Machine-learning estimates, not calculations

* 3C-SiC [F-43m], S on C's site next to Sb on Si's site: estimated HSE06 pairing energy (energy released on pairing) for (S(C)–Sb(Si))• formed from S(C)•• + Sb(Si)• + 2 e⁻ -0.48 eV
* monoclinic hafnium oxide [P2₁/c, No. 14], Cr in an interstitial position complexed with an O self-interstitial: estimated HSE06 pairing energy (energy released on pairing) for (Crᵢ–Oᵢ)•••• formed from Crᵢ•••• + Oᵢ× 0.42 eV